# Estimates from a network trained on simulations for known or invented materials (not simulated directly)

With ML-r²SCAN+rVV10, we obtain for Si2H8TaO5P in P21/c a mean electron mass of 4.8 electron masses.
Calculations on Mg4GeSi in P4/mmm with ML-r2SCAN meta-GGA yield a mean electron mass of 0.260 electron masses.
Calculations on Cs9Rb3Zr2Re6O4F40 in I4/mmm with ML-r2SCAN meta-GGA yield a mean electron mass of 34 electron masses.
Calculations on K3Rb2EuHgAs7 in P-1, no. 2 with ML-r²SCAN+rVV10 yield a mean electron mass of 0.90 electron masses.